Estimates for ideal, clean interfaces

According to ML-predicted r²SCAN+rVV10, Rb₂PbCl₆(111) with a CdBr₂(0001) overlayer has a work of separation of 0.19 J/m².
At the ML-predicted r²SCAN+rVV10 level, InSe(0001) [P6̄m2] with a MoB₂(101̄1) overlayer (remark: this method failed a lab check: work of separation) shows a work of separation of 1.23 J/m².
According to ML-predicted r²SCAN+rVV10, ZrB₁₂(110) with a LaRh₂(110) overlayer has a work of separation of 4.11 J/m².
According to ML-predicted r²SCAN+rVV10, Bi₂Ru₂O₇(100) with a δ-NbN(100) overlayer has a work of separation of 2.62 J/m².
At the ML-predicted r²SCAN+rVV10 level, Rb₂PtS₂(001) with a Cu(100) overlayer (remark: this method failed a lab check: work of separation) shows a work of separation of 0.53 J/m².
At the ML-predicted r²SCAN+rVV10 level, AgScO₂(011̄2) with an OsSi(100) overlayer shows a work of separation of 1.99 J/m².
At the ML-predicted r²SCAN+rVV10 level, the Cr(110)/rutile-type MgF₂(100) interface (remark: this method failed a lab check: a work of adhesion's change between two substrates) shows a work of separation of 0.59 J/m².
According to ML-predicted r²SCAN+rVV10, ThSe(100) with a V₈N(100) overlayer has a work of separation of 2.55 J/m².
According to ML-predicted r²SCAN+rVV10, the Al(111)/fluorite-type NiSi₂(111) interface (remark: this method has passed no lab check, and failed one on pairs that react) has a work of separation of 1.88 J/m².
At the ML-predicted r²SCAN+rVV10 level, Im-3m Cs(100) on P4/mmm FePt(100) shows a work of separation of 1.48 J/m².
At the ML-predicted r²SCAN+rVV10 level, V₂AlC(0001) with a ScPd₃(111) overlayer shows a work of separation of 4.57 J/m².
At the ML-predicted r²SCAN+rVV10 level, the Ti(0001)/Ti-terminated 312 MAX-type Ti₃AlC₂(0001) interface (remark: this method has passed no lab check, and failed one on pairs that react) shows a work of separation of 4.09 J/m².
According to ML-predicted r²SCAN+rVV10, Fm-3m Au(110) on P-62m Pt2Ge(10-11) has a work of separation of 2.46 J/m².
At the ML-predicted r²SCAN+rVV10 level, Cu₂SnTe₃(010) with a Pd₁₆S₇(110) overlayer shows a work of separation of 1.62 J/m².
According to ML-predicted r²SCAN+rVV10, FeAl₃Si₂(110) with an AlB2-type YSi₂(101̄0) overlayer has a work of separation of 1.92 J/m².
At the ML-predicted r²SCAN+rVV10 level, Sc₂O₂S(0001) with a Bi(0001) overlayer (remark: this method failed a lab check: work of separation) shows a work of separation of 0.26 J/m².
According to ML-predicted r²SCAN+rVV10, ScAl₃(111) with a NbIr(101) overlayer has a work of separation of 4.35 J/m².
At the ML-predicted r²SCAN+rVV10 level, Pt₂Si(101) with a hexagonal C(0001) overlayer shows a work of separation of 0.41 J/m².
At the ML-predicted r²SCAN+rVV10 level, the Ni(001)/orthorhombic perovskite-type LaInO₃(001) interface (remark: this method failed a lab check: a work of adhesion's change between two substrates) shows a work of separation of 2.1 J/m².
At the ML-predicted r²SCAN+rVV10 level, SrZn₂P₂(0001) with a TiS₂(0001) overlayer shows a work of separation of 0.53 J/m².
According to ML-predicted r²SCAN+rVV10, ZnF₂(110) with an YB₄(001) overlayer (remark: this method failed a lab check: work of separation) has a work of separation of 2.41 J/m².
At the ML-predicted r²SCAN+rVV10 level, Os(101̄0) with an IrO₂(110) overlayer shows a work of separation of 3.01 J/m².
According to ML-predicted r²SCAN+rVV10, LiBr(100) with a NiSb(101̄0) overlayer (remark: this method failed a lab check: work of separation) has a work of separation of 0.23 J/m².
At the ML-predicted r²SCAN+rVV10 level, Rb₂S(110) with a BP(110) overlayer shows a work of separation of 0.68 J/m².
According to ML-predicted r²SCAN+rVV10, Cmcm TiSi2(001) on I4/mmm In(110) has a work of separation of 1.4 J/m².
At the ML-predicted r²SCAN+rVV10 level, Rb₂S₅(001) with a HfH₂(101) overlayer (remark: this method failed a lab check: work of separation) shows a work of separation of 1.7 J/m².
According to ML-predicted r²SCAN+rVV10, I-42d MgGeP2(001) on Fm-3m NaBr(100) has a work of separation of 0.4 J/m².
At the ML-predicted r²SCAN+rVV10 level, Ta₂Ni(211) with a NbP(103) overlayer shows a work of separation of 4.23 J/m².
At the ML-predicted r²SCAN+rVV10 level, Fd-3m YRh2(100) on Fm-3m Na2Te(110) (remark: this method failed a lab check: work of separation) shows a work of separation of 1.15 J/m².
At the ML-predicted r²SCAN+rVV10 level, BaF₂(110) with a CaMgC₂O₆(101̄1) overlayer shows a work of separation of 0.64 J/m².
According to ML-predicted r²SCAN+rVV10, Mo₂N(001) with a Fe₄N(100) overlayer has a work of separation of 4.15 J/m².
According to ML-predicted r²SCAN+rVV10, RbLaSe₂(0001) with a SrCl₂(111) overlayer has a work of separation of 0.12 J/m².